Rough figures, taken from calculations and perturbed at random.

The binding energy of the complex (neutral defects, > 0 is attractive) for a nearest-neighbor Sc<sub>Ga</sub>–Zn<sub>Ga</sub> pair in Ga1 N1, according to approximate DFT-HSE06, is -0.27 eV.
Our approximate DFT-HSE06 estimate of the binding energy of the complex (neutral defects, > 0 is attractive) for a nearest-neighbor Be<sub>B</sub>–V<sub>B</sub> pair in cubic BAs (F-43m, #216) is about 1.12 eV.
We report the approximate DFT-HSE06 binding energy of the complex (neutral defects, > 0 is attractive) for a nearest-neighbor Ge<sub>Si</sub>–V<sub>N</sub> pair in beta-Si<sub>3</sub>N<sub>4</sub> (P6<sub>3</sub>/m, #176) as about 1.45 eV.
With approximate DFT-HSE06, the binding energy of the complex (neutral defects, > 0 is attractive) for a nearest-neighbor Ge<sub>Ga</sub>–Ge<sub>Ga</sub> pair in beta-Ga<sub>2</sub>O<sub>3</sub> (C2/m, #12) is -0.54 eV.
Estimated binding energy of the complex (neutral defects, > 0 is attractive) for a nearest-neighbor Mg<sub>In</sub>–Si<sub>In</sub> pair in bixbyite In<sub>2</sub>O<sub>3</sub> (Ia-3, #206) (approximate DFT-HSE06): about 2.3 eV.
